ML-r2SCAN gives a neutral Nb vacancy in NbPdSr in Pnma (Nb-rich growth conditions) an unrelaxed defect formation energy of 1.7 eV.

ML-r2SCAN gives Sn₄PdCu in P4/mmm an imaginary part of the interband dielectric function at 1 eV of 44.

ML-r2SCAN+U shifted to the HSE06 gap gives Al2VO4 in Imma a birefringence at a wavelength of 589 nm of 0.07.

ML-r2SCAN+rVV10 gives tetragonal TiAl₃(001) on a cubic PtAl(111) substrate, fit 4 a work function difference (TiAl₃ minus PtAl) of -0.4 eV.